Estimated by a model fitted to DFT

Q: What does estimated r2SCAN give for Cu_Zn–V_Zn pair with charge -3 in ZnSe (F-43m) (zinc-blende)?
A: The energy barrier for diffusion (excluding formation) is 1.32 eV.